Predictions of a model fitted to DFT for materials that may not exist (not simulated directly):

When Bi$_{2}$Se$_{3}$ monolayer in contact with Ti$_{3}$C$_{2}$Cl$_{2}$ is calculated with ML-r2SCAN+rVV10 with HSE06 band edges (remark: this method failed a lab check), the Schottky barrier Φ$_{n}$ is -0.62 eV.

When monolayer BiOCl on ZrSiTe is calculated with ML-r2SCAN+rVV10 with HSE06 band edges (remark: this method failed a lab check), the Schottky barrier Φ$_{n}$ is 0.21 eV.